A fitted model's guesses for materials that may not exist.

ML-r²SCAN with HSE06 band edges run on Sr3SeO6 in R-3, O vacancy (remark: further charges may be stable) finished: E(0/-) - E_VBM = 3.7 eV
ML-r²SCAN with HSE06 band edges run on barium tetratitanate in Pmmn, vanadium substitutional on Ti (remark: further charges may be stable) finished: E(0/-) - E_VBM = 3.3 eV
ML-DD-RSH-CAM run on tetragonal lanthanum niobate, W substitutional on Nb (remark: further charges may be stable) finished: E(0/-) - E_VBM = 6.4 eV
ML-r²SCAN with HSE06 band edges run on kesterite-type Ag2ZnGeSe4, Ag vacancy (remark: further charges may be stable) finished: E(0/-) - E_VBM = 0.0 eV